Within ML-r2SCAN+rVV10, the (100) Au2YNaAs2 surface in No. 58 is found to have a surface energy of 0.82 J/m2. Within ML-r2SCAN+rVV10 with HSE06 band edges, the Ca2N/ML WSi2N4 junction (remark: this method failed a lab check) is found to have an electron barrier of 0.20 eV. the (031) Zn2Gd surface in No. 74 was studied in ML-r²SCAN, where its work function equals 3.47 eV. CaCuScTeSe2 in Cmcm was studied in ML-r2SCAN and r2SCAN+rVV10, where its static dielectric constant equals 21.2. Within ML-r²SCAN, melt-quenched amorphous Ni65Fe25Al10 (remark: a learned potential made the glass) is found to have a formation energy of -0.06 eV/atom. Within ML-r²SCAN, the (110) surface of Zn2GeO4 in I-42d is found to have an adsorption energy of O by r2SCAN of 3.34 eV. the (131) BaS surface in No. 63 (from the bulk band edges) was studied in ML-r2SCAN+rVV10, where its ionization potential equals 4.31 eV. Within ML-r2SCAN+rVV10, the V-terminated V3Si(001) (A15 type)/Rh(111) interface (remark: this method failed a lab check) is found to have a work of separation of 5.31 J/m². Within ML-r2SCAN+rVV10, a fcc Pt(100)/SiO2(001) [I-42d] junction (remark: this method failed a lab check) is found to have a work of separation of 1.78 J/m². β-Al1.25Ga0.75O3/β-Al0.75In0.5Ga0.75O3 on β-Al1.25In0.25Ga0.5O3(010) was studied in an ML model of a dielectric-dependent hybrid+SOC (remark: this method failed a lab check), where its electron barrier from the first layer into the second equals -1.43 eV. Within ML-HSE, Se vacancy in SbAsSe4 in Pna21 (remark: further charges may be stable) is found to have a transition level above valence band (0/-1) of 1.26 eV. Within ML-r²SCAN, the Zn_Hf + Hf_Zn antisite pair in Zn5Hf19Sb6P2 in No. 162 (charge: 0) is found to have an energy to exchange two nearby atoms of 2.10 eV. Within ML-r2SCAN with HSE06 band edges, a TaRh3/AlN(0001) Schottky contact (remark: this method failed a lab check) is found to have an electron barrier of 3.25 eV. Substitutional potassium on the barium site in HfBaSi3O9 in No. 188 (in the growth that favours it most) was studied in ML-r2SCAN with HSE06 band edges (remark: further charges may be stable), where its formation energy with Fermi level in mid gap equals -0.25 eV. Within ML-r²SCAN, a dilute Ag impurity in Mn in No. 213 is found to have a heat of solution from its element of 0.52 eV. Within ML-r²SCAN, LiScGeS3 in No. 63 is found to have an electron effective mass of 0.55 m_e. Within ML-r2SCAN with HSE06 band edges, a Ti3Sb/O-terminated diamond(001) Schottky contact (remark: this method failed a lab check) is found to have an electron barrier of 2.84 eV. Sc3Si5 on CdTe(110) was studied in ML-r²SCAN, where its interface energy equals 0.20 J/m². Within ML-r2SCAN+rVV10, the TiO2(100) (rutile structure)/Pt(111) interface (remark: this method failed a lab check) is found to have a work of separation of 0.66 J/m². Within ML-HSE06+D3, (NO)(LuF6) in Cm is found to have a predicted band gap of 5.19 eV. Within ML-HSE06 with spin-orbit coupling where it matters, averaged at 300 K, over all directions, In2SrP2 in No. 194 (carriers: holes) is found to have a mean hole mass in HSE06 of 0.171 mₑ. P63mc AlN(11-20) on Fd-3m Si(110), fit 2 was studied in ML-r2SCAN+rVV10 with HSE06 band edges, where its valence offset (film less substrate) equals -2.89 eV. Within ML-r2SCAN+rVV10, the W(110)/ML Bi2Se3 junction is found to have a unrelaxed work of separation of 4.90 J/m². Within ML-r2SCAN with HSE06 band edges, a Hf4CuSi4/O-terminated diamond(001) Schottky contact (remark: this method failed a lab check) is found to have an electron barrier of 2.85 eV. Within ML-r2SCAN on a learned potential's paths, vanadium diffusion via vacancies in ZnVAl3Mg6La in No. 99 (path: the easiest) is found to have a migration barrier of 1.59 eV. A dilute Ba impurity in Ir in No. 225 was studied in ML-r²SCAN, where its heat of solution from its element equals 5.51 eV. Within an ML model of a learned potential, amorphous Ge17Mg11Te72 is found to have a density of 5.23 g/cm³. glassy 64TiO2-28HfO2-8BaO (mol%) was studied in ML-r²SCAN (remark: a learned potential made the glass), where its static dielectric constant equals 24.2. a β-Al1.5In0.5O3/β-AlIn0.25Ga0.75O3 heterostructure grown on β-Al0.25Ga1.75O3(010) was studied in an ML model of a dielectric-dependent hybrid+SOC (remark: this method failed a lab check), where its electron barrier from the first layer into the second equals -0.18 eV. Within ML-r2SCAN+rVV10, glassy Sn64Te36 (remark: a learned potential made the glass) is found to have a formation energy of -0.01 eV/atom. ZrOs on ZnO(000-1) was studied in ML-r2SCAN with HSE06 band edges (remark: this method failed a lab check), where its electron barrier equals 0.24 eV. an anti-ThCr2Si2-type Gd2BiO2(103)/tetragonal Hf5Te4(110) junction was studied in ML-r2SCAN+rVV10 (remark: this method failed a lab check), where its work of separation equals 1.00 J/m².